| Crystal | Method | Remark | Valence offset (film less substrate) [eV] |
|---|---|---|---|
| tetragonal RbAlF4(100) on tetragonal CdZnTe2(100) [zincblende (110)] | ML-r2SCAN+rVV10 with HSE06 band edges | - | -5.17 |
| orthorhombic LaAsTe(101) on cubic Ge(110) | ML-r2SCAN+rVV10 with HSE06 band edges | - | -0.35 |
| Cmc21 Ca3Ti2O7(100) on Pbca ZnAs(100) | ML-r2SCAN+rVV10 with HSE06 band edges | - | -2.48 |
| orthorhombic Pb2OClF(111) on rhombohedral Cs2O(10-14) | ML-r2SCAN+rVV10 with HSE06 band edges | - | -1.99 |
| trigonal Nd2O2S(0001) on monoclinic Te2O5(100), coincidence cell 3 | ML-r2SCAN+rVV10 with HSE06 band edges | 4f levels left out | 1.67 |
| orthorhombic Rb2PtS2(011) on tetragonal MgF2(100) | ML-r2SCAN+rVV10 with HSE06 band edges | - | 7.00 |
| half-Heusler TaRuSb(100) on orthorhombic Sr2SnS4(100) | ML-r2SCAN+rVV10 with HSE06 band edges | - | 1.98 |
| tetragonal CdZnTe2(100) [zincblende (110)] on rhombohedral CaSnF6(01-12) | ML-r2SCAN+rVV10 with HSE06 band edges | - | 5.93 |